{"formula": "InxGa1−xN (x = 0.0625)/GaN heterostructure, coherently strained to (0001)-oriented GaN", "xc": "ML-HSE06 + SOC", "remark": "this method failed a lab check", "VBO (In0.0625Ga0.9375N − GaN) [eV]": 0.1}
{"formula": "In0.625Al0.1875Ga0.1875As/AlSb heterostructure, coherently strained to (110)-oriented InAs", "xc": "ML-HSE06 + SOC", "remark": "this method failed a lab check", "VBO (In0.625Al0.1875Ga0.1875As − AlSb) [eV]": -0.3}
{"formula": "Al0.25Ga0.75As0.5Sb0.5/In0.8125Al0.0625Ga0.125As0.5P0.5 heterostructure, coherently strained to (001)-oriented Hg0.5Cd0.5S", "xc": "ML-HSE06 + SOC", "remark": "this method failed a lab check", "VBO (Al0.25Ga0.75As0.5Sb0.5 − In0.8125Al0.0625Ga0.125As0.5P0.5) [eV]": 0.5}
{"formula": "In0.6875Ga0.3125As/InAs0.1875P0.8125 on In0.875Al0.125As(001)", "xc": "ML-HSE06 + SOC", "remark": "this method failed a lab check", "VBO (In0.6875Ga0.3125As − InAs0.1875P0.8125) [eV]": 0.3}
{"formula": "In0.25Al0.1875Ga0.5625N/Al0.0625Ga0.9375N on GaN(0001)", "xc": "ML-HSE06 + SOC", "remark": "this method failed a lab check", "VBO (In0.25Al0.1875Ga0.5625N − Al0.0625Ga0.9375N) [eV]": 0.2}
{"formula": "AlAs0.5625P0.4375/AlP on ZnS(001)", "xc": "ML-HSE06 + SOC", "remark": "this method failed a lab check", "VBO (AlAs0.5625P0.4375 − AlP) [eV]": 0.4}
{"formula": "MgS/InxAl1−xP (x = 0.5) heterostructure, coherently strained to (001)-oriented GaAs", "xc": "ML-HSE06 + SOC", "remark": "this method failed a lab check", "VBO (MgS − In0.5Al0.5P) [eV]": -1.9}
{"formula": "InxGa1−xAs (x = 0.6875)/GaSb heterostructure, coherently strained to (001)-oriented Al0.5625Ga0.4375Sb", "xc": "ML-HSE06 + SOC", "remark": "this method failed a lab check", "VBO (In0.6875Ga0.3125As − GaSb) [eV]": -0.4}
{"formula": "AlAs1−xPx (x = 0.25)/AlxGa1−xAs (x = 0.1875) heterostructure, coherently strained to (001)-oriented Si", "xc": "ML-HSE06 + SOC", "remark": "this method failed a lab check", "VBO (AlAs0.75P0.25 − Al0.1875Ga0.8125As) [eV]": -0.6}
{"formula": "ZnxCd1−xSe (x = 0.375)/GaAs1−xPx (x = 0.4375) heterostructure, coherently strained to (110)-oriented Ge", "xc": "ML-HSE06 + SOC", "remark": "this method failed a lab check", "VBO (Zn0.375Cd0.625Se − GaAs0.5625P0.4375) [eV]": -0.5}
{"formula": "In0.1875Al0.8125As/GaAs0.625P0.375 on GaAs(001)", "xc": "ML-HSE06 + SOC", "remark": "this method failed a lab check", "VBO (In0.1875Al0.8125As − GaAs0.625P0.375) [eV]": -0.3}
{"formula": "Zn0.4375Mg0.5625Te/Zn0.3125Mg0.6875Te on MgS0.3125Te0.6875(110)", "xc": "ML-HSE06 + SOC", "remark": "this method failed a lab check", "VBO (Zn0.4375Mg0.5625Te − Zn0.3125Mg0.6875Te) [eV]": 0.1}
{"formula": "ZnSe/In0.6875Ga0.3125As0.6875Sb0.3125 heterostructure, coherently strained to (110)-oriented CdSe", "xc": "ML-HSE06 + SOC", "remark": "this method failed a lab check", "VBO (ZnSe − In0.6875Ga0.3125As0.6875Sb0.3125) [eV]": -0.9}
{"formula": "InxGa1−xSb (x = 0.3125)/AlAs1−xSbx (x = 0.4375) heterostructure, coherently strained to (001)-oriented In0.75Al0.25As", "xc": "ML-HSE06 + SOC", "remark": "this method failed a lab check", "VBO (In0.3125Ga0.6875Sb − AlAs0.5625Sb0.4375) [eV]": 0.9}
{"formula": "In0.0625Al0.6875Ga0.25N/AlxGa1−xN (x = 0.0625) heterostructure, coherently strained to (0001)-oriented Al0.5Ga0.5N", "xc": "ML-HSE06 + SOC", "remark": "this method failed a lab check", "VBO (In0.0625Al0.6875Ga0.25N − Al0.0625Ga0.9375N) [eV]": -0.4}
{"formula": "Si0.25Ge0.65625Sn0.09375/ZnSe heterostructure, coherently strained to (110)-oriented Ge", "xc": "ML-HSE06 + SOC", "remark": "this method failed a lab check", "VBO (Si0.25Ge0.65625Sn0.09375 − ZnSe) [eV]": 1.6}
{"formula": "AlSb/In0.0625Ga0.9375As0.0625Sb0.9375 heterostructure, coherently strained to (110)-oriented GaSb", "xc": "ML-HSE06 + SOC", "remark": "this method failed a lab check", "VBO (AlSb − In0.0625Ga0.9375As0.0625Sb0.9375) [eV]": -0.4}
{"formula": "ZnS1−xTex (x = 0.3125)/InxGa1−xAs (x = 0.3125) heterostructure, coherently strained to (001)-oriented GaAs", "xc": "ML-HSE06 + SOC", "remark": "this method failed a lab check", "VBO (ZnS0.6875Te0.3125 − In0.3125Ga0.6875As) [eV]": -0.6}
{"formula": "Si1−xGex (x = 0.71875)/Si1−xGex (x = 0.5) heterostructure, coherently strained to (001)-oriented Si0.25Ge0.75", "xc": "ML-HSE06 + SOC", "remark": "this method failed a lab check", "VBO (Si0.28125Ge0.71875 − Si0.5Ge0.5) [eV]": 0.1}
{"formula": "AlAs1−xPx (x = 0.375)/In0.1875Al0.8125As0.0625P0.9375 heterostructure, coherently strained to (001)-oriented InAs", "xc": "ML-HSE06 + SOC", "remark": "this method failed a lab check", "VBO (AlAs0.625P0.375 − In0.1875Al0.8125As0.0625P0.9375) [eV]": 0.1}
{"formula": "AlSb/In0.25Ga0.75Sb on InP(001)", "xc": "ML-HSE06 + SOC", "remark": "this method failed a lab check", "VBO (AlSb − In0.25Ga0.75Sb) [eV]": -0.5}
{"formula": "InxGa1−xAs (x = 0.25)/In0.625Al0.375As0.1875P0.8125 heterostructure, coherently strained to (110)-oriented Si0.25Ge0.75", "xc": "ML-HSE06 + SOC", "remark": "this method failed a lab check", "VBO (In0.25Ga0.75As − In0.625Al0.375As0.1875P0.8125) [eV]": 0.6}
{"formula": "In0.5625Al0.25Ga0.1875As/InxGa1−xAs (x = 0.875) heterostructure, coherently strained to (001)-oriented In0.625Al0.375As", "xc": "ML-HSE06 + SOC", "remark": "this method failed a lab check", "VBO (In0.5625Al0.25Ga0.1875As − In0.875Ga0.125As) [eV]": -0.2}
{"formula": "In0.75Al0.1875Ga0.0625As/InAs1−xPx (x = 0.5) heterostructure, coherently strained to (110)-oriented AlP", "xc": "ML-HSE06 + SOC", "remark": "this method failed a lab check", "VBO (In0.75Al0.1875Ga0.0625As − InAs0.5P0.5) [eV]": 0.1}
{"formula": "In0.1875Al0.125Ga0.6875As/In0.25Al0.6875Ga0.0625P heterostructure, coherently strained to (001)-oriented GaP", "xc": "ML-HSE06 + SOC", "remark": "this method failed a lab check", "VBO (In0.1875Al0.125Ga0.6875As − In0.25Al0.6875Ga0.0625P) [eV]": 1.0}
{"formula": "InAs1−xPx (x = 0.4375)/In0.0625Al0.6875Ga0.25As0.5625Sb0.4375 heterostructure, coherently strained to (001)-oriented InP", "xc": "ML-HSE06 + SOC", "remark": "this method failed a lab check", "VBO (InAs0.5625P0.4375 − In0.0625Al0.6875Ga0.25As0.5625Sb0.4375) [eV]": -0.2}
{"formula": "AlxGa1−xN (x = 0.4375)/ZnO heterostructure, coherently strained to (10−10)-oriented GaN", "xc": "ML-HSE06 + SOC", "remark": "this method failed a lab check", "VBO (Al0.4375Ga0.5625N − ZnO) [eV]": -0.3}
{"formula": "Zn0.8125Mg0.1875S0.1875Te0.8125/In0.75Al0.25As0.4375P0.5625 heterostructure, coherently strained to (001)-oriented InAs", "xc": "ML-HSE06 + SOC", "remark": "this method failed a lab check", "VBO (Zn0.8125Mg0.1875S0.1875Te0.8125 − In0.75Al0.25As0.4375P0.5625) [eV]": -0.1}
{"formula": "InxGa1−xAs (x = 0.25)/AlP heterostructure, coherently strained to (001)-oriented AlAs0.9375Sb0.0625", "xc": "ML-HSE06 + SOC", "remark": "this method failed a lab check", "VBO (In0.25Ga0.75As − AlP) [eV]": 0.9}
{"formula": "InxAl1−xP (x = 0.3125)/ZnxMg1−xS (x = 0.1875) heterostructure, coherently strained to (110)-oriented ZnS0.0625Se0.8125Te0.125", "xc": "ML-HSE06 + SOC", "remark": "this method failed a lab check", "VBO (In0.3125Al0.6875P − Zn0.1875Mg0.8125S) [eV]": 1.7}
{"formula": "InxAl1−xP (x = 0.875)/Al0.1875Ga0.8125As0.75P0.25 heterostructure, coherently strained to (001)-oriented GaAs", "xc": "ML-HSE06 + SOC", "remark": "this method failed a lab check", "VBO (In0.875Al0.125P − Al0.1875Ga0.8125As0.75P0.25) [eV]": -0.2}
{"formula": "InxAl1−xAs (x = 0.875)/GaAs heterostructure, coherently strained to (001)-oriented GaAs", "xc": "ML-HSE06 + SOC", "remark": "this method failed a lab check", "VBO (In0.875Al0.125As − GaAs) [eV]": 0.2}